These calculated values have been blurred a little, so none is exact.

In the case of a F-for-O substitution complexed with a F-for-O substitution in ordered Hf0.5Zr0.5O2 (Pc, alloy with ordered site occupancy), the pair binding energy (neutral defects, positive if bound) from approximate hybrid DFT (HSE06) is 0.54 eV.
Within the approximate DFT (r2SCAN) approximation, the ΔE (substituting for Ga in Al0.25Ga0.75As atomic layer 2, relative to the main interface site) for substitutional Zn on the Al or Ga site at the Al0.25Ga0.75As/GaAs(001) heterointerface (1.56 × 10¹⁴ atoms per square centimeter) takes the value 0.0 eV.
What does approximate DFT (r2SCAN) give for the migration energy barrier E_m parallel to the (0 0 1) plane of the Y–vacancy pair moving on the La sublattice in hexagonal La2O3 (-3 charge state)? about 1.6 eV.
Here the energy change on moving the solute from the main interface site to a substitutional site in the 6th Si atomic layer for Sn incorporated on Ge or Si sites at the boundary between the Si0.5Ge0.5 layer and the underlying Si(001) (1.69 × 10¹⁴ atoms per square centimeter) (remark: the alloy is an ordered stand-in) is given by approximate DFT (r2SCAN) as 0.0 eV.
Property: valence band discontinuity ΔE_v (positive if higher in SnF3); system: cubic SnF3 (111) on an ilmenite-type CaSnO3 (01-12) substrate; approximate r²SCAN+rVV10 with HSE06 band edges value: 0.94 eV.
Approximate DFT (r2SCAN) puts the acceptor level (0/−) above E_v for S on N's site next to a vacancy of N in wurtzite AlN (P63mc) at about 4.59 eV.
We consider a substitutional S dopant complexed with a substitutional Sn dopant in diamond-cubic Ge (Fd-3m), for which the approximate DFT (r2SCAN) lowest total energy found for defects 4.01 Å apart minus that of the nearest pair in the +2 charge state is 0.37 eV.
[approximate hybrid DFT (HSE06)] The pair binding energy (Be(Ga)⁻ + Fe(Ga)⁻ -> (Be(Ga)-Fe(Ga))²⁻, positive if bound) for a Be-for-Ga substitution complexed with a Fe-for-Ga substitution in wurtzite GaN is about -0.7 eV.
The approximate hybrid DFT (HSE06) prediction for the metastable acceptor level (0/−) above E_v of a Ti-for-Hf substitution complexed with a Si vacancy in zircon-type HfSiO4 (remark: Ti_Hf–v_Si(0) can rearrange into a lower defect; the host may rearrange around Ti_Hf–v_Si(0); Ti_Hf–v_Si can rearrange into a lower defect) is about 2.6 eV.
For a-SiO2 deposited on InAs (remark: a learned potential made the glass; this method failed its lab check), the approximate r²SCAN with hybrid band edges conduction-band offset ΔE_c (SiO2 relative to InAs) is 5.3 eV.
Method: approximate PBE0; property: acceptor level (0/−) above E_v; structure: an Al-for-Hf substitution complexed with a Si-for-Hf substitution in baddeleyite-type HfO2; value: about 1.25 eV.
Note that the approximate hybrid DFT (HSE06) peak energy of the highest guest-atom jump for the F–vacancy pair moving on the O sublattice in rhombohedral LaAlO3 (+1 charge state) (remark: At the highest saddle the closed shell isn't the lowest electronic state) is 3.3 eV.
For antisite Ga on the Zn sublattice complexed with antisite Zn on the Ga sublattice in InGaZnO4 (P2/m, alloy with ordered site occupancy), we find the approximate PBE0 donor level (+/0) above E_v to be 0.74 eV.
Note on Zn in place of Ga or In at the interface of In0.25Ga0.75As on GaAs(001) (1.56×10¹⁴ per cm²): ΔE (substituting for Ga in In0.25Ga0.75As atomic layer 2, relative to the main interface site) with approximate hybrid DFT (HSE06) is about 0.07 eV.
For a system consisting of the interface of InxGa1−xAs (x = 0.625) with InxGa1−xP (x = 0.9375), coherently strained to (110)-oriented In0.9375Ga0.0625P, the approximate HSE06 with spin–orbit coupling valence band discontinuity ΔE_v (positive if higher in In0.625Ga0.375As) is 0.63 eV.
